ML estimates (not simulated directly):

Within ML-HSE, C$_{2}$H$_{8}$Br$_{2}$N$_{2}$Zn (space group Ima2, #46) is found to have an estimated bandgap energy of 5.6 eV.
Within ML-HSE, BaSrZr4Zn4O14 (space group I4/mmm) is found to have an estimated bandgap energy of 4.3 eV.